# ML estimates for possibly hypothetical materials (not calculations)

crystal; space group; case; method; remark; result
CdSe(0001) with a TiS overlayer; -; -; ML-r2SCAN meta-GGA; -; interface energy 0.06 J/m^2
monoclinic Ga3 Mg1 Ni5 Os1 Y2; Cm, no. 8; -; ML-r2SCAN meta-GGA; -; E_form -0.43 eV per atom
non-crystalline La0.88Zr0.12O1.32N0.16; -; -; ML-r²SCAN+rVV10; a learned potential made the glass; ρ 6.09 g/cm³
tetragonal Mg1 Se2 Zn1(110) surface; I-42d, no. 122; from the bulk band edges; ML-HSE06 hybrid DFT; -; ionization potential (IP) 6.59 eV
monoclinic As3 Mo4; C2/m, no. 12; -; ML-r2SCAN meta-GGA; -; plasma frequency ωp 2.82 eV
Pm-3m LaCd(111) on P-43m Cu3TaSe4(110); -; -; ML-r²SCAN+rVV10; this method failed a lab check; ideal work of separation (W_sep) 1.76 J/m^2
Ag4SiO4; P42/n; N on O's site; ML-r²SCAN with HSE06 band edges; further charges may be stable; charge-state transition level (0/−1) referenced to the VBM 1.24 eV
monoclinic As2 Br3 H20 I1 Mo14; C2/c, no. 15; Vac_Mo⁰ center, μ_Mo at the Mo-rich limit; ML-r²SCAN+rVV10; -; formation enthalpy 1.66 eV
monoclinic Fe1 Zn13; C2/m, no. 12; Vac_Zn⁰ center, μ_Zn at the Zn-rich limit; ML-r2SCAN meta-GGA; -; formation enthalpy 0.34 eV
Ti4AlZnPdRh2; P31m; -; ML-r2SCAN meta-GGA; -; E_form -0.64 eV per atom
tetragonal Bi1 Hf1 Sc1; I4/mmm, no. 139; -; ML-r2SCAN meta-GGA; -; estimated bandgap 0.00 eV
Bi; I41/amd; dilute As solute; ML-r2SCAN meta-GGA; -; ΔH_sol (elemental solute reference) 0.30 eV
orthorhombic C1 Nb2 Si1 Zr1; Cmcm, no. 63; -; ML-r2SCAN meta-GGA; -; estimated bandgap 0.00 eV
non-crystalline Ge59Te14Se27 (at.%); -; -; ML-r2SCAN meta-GGA; a learned potential made the glass; static dielectric constant ε0 24.1
tetragonal Ag1 Cu1 Ge1 Hg1 Se4; I-4, no. 82; -; ML-r²SCAN+rVV10; -; incompressibility 61 GPa
non-crystalline La4As18Te78 (at.%); -; -; ML-r²SCAN+rVV10; a learned potential made the glass; elastic modulus 19.5 GPa